Approximate values from a learned model for known or invented materials:

ML-DFT (r2SCAN) run on V3Sn–Si (110) interface finished: interface energy = 0.26 J/m²
ML-DFT (r2SCAN) run on YRh on CdSe(10-10) finished: interface energy = -0.83 J/m²
ML-DFT (r2SCAN) run on Ta3B4–AlN (0001) interface finished: interface energy = 2.70 J/m²
ML-DFT (r2SCAN) run on CoSi2–BeTe (001) interface finished: interface energy = 1.65 J/m²
ML-DFT (r2SCAN) run on Pd2As–SiGe (110) interface finished: interface energy = 0.00 J/m²
ML-DFT (r2SCAN) run on Y5Ge3 on AlN(10-10) finished: interface energy = 1.42 J/m²
ML-DFT (r2SCAN) run on AuGa2 on Si(111), with segregated Li finished: interface energy = 0.39 J/m²
ML-DFT (r2SCAN) run on PdGa5–AlN (000-1) interface finished: interface energy = 1.46 J/m²
ML-DFT (r2SCAN) run on ReB2–3C-SiC (110) interface finished: interface energy = 3.37 J/m²
ML-DFT (r2SCAN) run on RhSb–SiGe (100) interface finished: interface energy = 0.36 J/m²
ML-DFT (r2SCAN) run on ZrNi2Ga–diamond (111) interface finished: interface energy = 3.02 J/m²
ML-DFT (r2SCAN) run on Ta5B6–SiGe (110) interface finished: interface energy = 1.52 J/m²
ML-DFT (r2SCAN) run on Nb3Pb–β-Ga2O3 (100) interface finished: interface energy = -0.18 J/m²
ML-DFT (r2SCAN) run on MgAu–Si (110) interface finished: interface energy = 0.94 J/m²
ML-DFT (r2SCAN) run on Nb4N5–N-terminated diamond (110) interface finished: interface energy = 5.00 J/m²
ML-DFT (r2SCAN) run on Pt3Ga on CdZnTe2(001) finished: interface energy = 0.71 J/m²
ML-DFT (r2SCAN) run on Zr2Ni on Ge(110) finished: interface energy = -0.59 J/m²
ML-DFT (r2SCAN) run on LaZn5–β-Ga2O3 (001) interface finished: interface energy = -1.04 J/m²
ML-DFT (r2SCAN) run on Ca2In on AlGaN2(10-10) finished: interface energy = 0.45 J/m²
ML-DFT (r2SCAN) run on Ni3Ge–H-terminated diamond (111) interface finished: interface energy = 0.62 J/m²
ML-DFT (r2SCAN) run on ErS on 4H-SiC(0001) finished: interface energy = 1.55 J/m²
ML-DFT (r2SCAN) run on VSi2–ZnO (000-1) interface finished: interface energy = 0.11 J/m²
ML-DFT (r2SCAN) run on HfGa3–ZnS (001) interface finished: interface energy = 0.54 J/m²
ML-DFT (r2SCAN) run on WRh3–InGaP2 (001) interface finished: interface energy = 0.13 J/m²